{"compound": "Ba3CaMg3CuGe4", "space_group": "Amm2", "method": "ML-r2SCAN+rVV10", "shear modulus of elasticity [GPa]": 27.6}
{"compound": "monoclinic Pd3Ge4", "space_group": "#12", "method": "ML-r2SCAN", "shear modulus of elasticity [GPa]": 35.2}
{"compound": "orthorhombic MnRhPt", "space_group": "#25", "method": "ML-r2SCAN", "shear modulus of elasticity [GPa]": 91}
{"compound": "monoclinic Tb3NiTe3Se4", "space_group": "#6", "method": "ML-r2SCAN+rVV10", "shear modulus of elasticity [GPa]": 28.0}
{"compound": "monoclinic Na3PaNp2N6", "space_group": "#12", "method": "ML-r2SCAN", "shear modulus of elasticity [GPa]": 50}
{"compound": "orthorhombic DySeB4", "space_group": "#65", "method": "ML-r2SCAN", "shear modulus of elasticity [GPa]": 94}
{"compound": "Mg5Al3In5Co2Ag", "space_group": "P-62m", "method": "ML-r2SCAN", "shear modulus of elasticity [GPa]": 33.0}
{"compound": "Zn5Al6O14", "space_group": "P2/m", "method": "ML-r2SCAN", "shear modulus of elasticity [GPa]": 80}
{"compound": "triclinic Cs3VW2(SeO4)6", "space_group": "#2", "method": "ML-r2SCAN+U", "shear modulus of elasticity [GPa]": 16.2}
{"compound": "cubic Ni4PdPt", "space_group": "#216", "method": "ML-r2SCAN", "shear modulus of elasticity [GPa]": 93}
{"compound": "monoclinic Sc2Pt3La", "space_group": "#12", "method": "ML-r2SCAN", "shear modulus of elasticity [GPa]": 33.1}
{"compound": "Sc5Te6", "space_group": "C2/m", "method": "ML-r2SCAN+rVV10", "shear modulus of elasticity [GPa]": 36.8}
{"compound": "LiInS2", "space_group": "R-3m", "method": "ML-r2SCAN", "shear modulus of elasticity [GPa]": 33.0}
{"compound": "tetragonal MoSn3", "space_group": "#139", "method": "ML-r2SCAN", "shear modulus of elasticity [GPa]": 61}
{"compound": "orthorhombic SrMg3Ga2", "space_group": "#71", "method": "ML-r2SCAN", "shear modulus of elasticity [GPa]": 30.5}
{"compound": "Ca3ScPd7Pt4", "space_group": "Cmcm", "method": "ML-r2SCAN", "shear modulus of elasticity [GPa]": 46.6}